Values estimated by a neural network (not first-principles results)

ML-r2SCAN+rVV10 with HSE06 band edges predicts that the KLaTe₂(11-20)/SrS(100) heterojunction has a valence-band edge of KLaTe₂ above that of SrS of 1.07 eV.
ML-r2SCAN+rVV10 with HSE06 band edges predicts that the KBr(100)/Ba₂ZnO₃(010) heterojunction has a valence-band edge of KBr above that of Ba₂ZnO₃ of -1.66 eV.
ML-r2SCAN+rVV10 with HSE06 band edges gives the MgCl₂(0001)/NaTmS₂(10-14) heterojunction (remark: 4f levels left out) a valence-band edge of MgCl₂ above that of NaTmS₂ of -3.47 eV.
ML-r2SCAN+rVV10 with HSE06 band edges predicts that the monoclinic Al₂O₃(100)/BaZrN₂(001) heterojunction, coincidence cell 2 has a valence-band edge of Al₂O₃ above that of BaZrN₂ of -3.33 eV.
ML-r2SCAN+rVV10 with HSE06 band edges predicts that the rhombohedral LaAlO₃(10-14)/Cu₃NbSe₄(110) heterojunction has a valence-band edge of LaAlO₃ above that of Cu₃NbSe₄ of -2.24 eV.
ML-r2SCAN+rVV10 with HSE06 band edges gives the CdZnTe₂(100) [zincblende (110)]/Bi₂MgO₆(110) heterojunction a valence-band edge of CdZnTe₂ above that of Bi₂MgO₆ of 1.60 eV.
ML-r2SCAN+rVV10 with HSE06 band edges predicts that the AlGa₃N₄(010) [wurtzite (11-20)]/CuGaS₂(101) heterojunction has a valence-band edge of AlGa₃N₄ above that of CuGaS₂ of -1.08 eV.
ML-r2SCAN+rVV10 with HSE06 band edges predicts that R-3m RbLaS2(0001) on R-3c Al2O3(0001) has a valence-band edge of RbLaS₂ above that of Al₂O₃ of 2.41 eV.
ML-r2SCAN+rVV10 with HSE06 band edges gives the SiGe(110)/InGaSb₂(100) [zincblende (110)] heterojunction a valence-band edge of SiGe above that of InGaSb₂ of 0.03 eV.
ML-r2SCAN+rVV10 with HSE06 band edges gives the NdScO₃(100)/Ag₂O₃(110) heterojunction (remark: 4f levels left out) a valence-band edge of NdScO₃ above that of Ag₂O₃ of -0.13 eV.
ML-r2SCAN+rVV10 with HSE06 band edges predicts that the hexagonal MoS₂(0001)/BiOI(001) heterojunction has a valence-band edge of MoS₂ above that of BiOI of 1.25 eV.
ML-r2SCAN+rVV10 with HSE06 band edges gives the Bi₂Te₃(0001)/AgTcO₄(001) heterojunction a valence-band edge of Bi₂Te₃ above that of AgTcO₄ of 1.82 eV.
ML-r2SCAN+rVV10 with HSE06 band edges predicts that the MgAl₂O₄(100)/AgSbF₆(100) heterojunction has a valence-band edge of MgAl₂O₄ above that of AgSbF₆ of 0.54 eV.
ML-r2SCAN+rVV10 with HSE06 band edges predicts that the ZnSiAs₂(101)/SnO₂(100) heterojunction has a valence-band edge of ZnSiAs₂ above that of SnO₂ of 3.05 eV.
ML-r2SCAN+rVV10 with HSE06 band edges gives the InS(101)/GaS(0001) heterojunction a valence-band edge of InS above that of GaS of 0.67 eV.
ML-r2SCAN+rVV10 with HSE06 band edges gives the AlSb(111)B/rhombohedral MoS₂(0001) heterojunction a valence-band edge of AlSb above that of MoS₂ of 0.86 eV.